Rough figures, taken from calculations and perturbed at random

Substitutional barium on the hafnium sublattice next to a V_O vacancy in monoclinic HfO2 was studied in approximate HSE06, where its reaction energy gain for Ba_Hf(-2) + v_O(+1) → Ba_Hf–v_O(-1) equals 1.76 eV.
Within approximate HSE06, the Al_Si-Ge_Si pair in 4H-SiC is found to have a binding energy at E_F = mid-gap of 0.02 eV.
Within approximate HSE06, the Ti_Ga-H_i pair in monoclinic Ga2O3 is found to have a neutral-state association energy of -0.28 eV.
Within approximate HSE06, one Mg atom in place of a host Al atom as a nearest neighbour of the Hf-on-Al substitution in alpha-Al2O3 [R-3c] is found to have a binding energy (positive if they attract) (Hf_Al(-1) + Mg_Al(-1) → Hf_Al–Mg_Al(-2)) of -0.18 eV.